amorphous Hf43Na22Zr18Al17 oxide / ML-r2SCAN+rVV10 (remark: a learned potential made the glass) / E$_{form}$: -3.43 eV per atom
amorphous Ge$_{22}$S$_{50}$Si$_{28}$ / ML-HSE06 (remark: a learned potential made the glass) / estimated electronic band gap ignoring tail states: 2.45 eV
(1 0 3) Ir$_{4}$W$_{2}$N$_{3}$ surface in I4/mmm / ML-r²SCAN / work function Φ: 5.05 eV
AgBe2GaTe4(110) slab in I-4 / ML-r2SCAN+rVV10 / surface energy per unit area: 0.52 J/m^2